# ML estimates for possibly hypothetical materials (not first-principles results)

- Pt2Ge5 (space group C2/c): ML-DFT-r2SCAN formation energy from the elements -0.19 eV atom⁻¹